{"compound": "calcium orthostannate (Ca2SnO4)", "space_group": "Pbam", "system": "Ni replacing Sn (Ni_Sn)", "method": "ML-r²SCAN with HSE06 band edges", "remark": "further charges may be stable", "transition level ε(-/0) measured from the VBM [eV]": 2.06}
{"compound": "full-Heusler BiTlLi2", "system": "C replacing Bi (C_Bi)", "method": "ML-r²SCAN with HSE06 band edges", "remark": "further charges may be stable", "transition level ε(-/0) measured from the VBM [eV]": 0.00}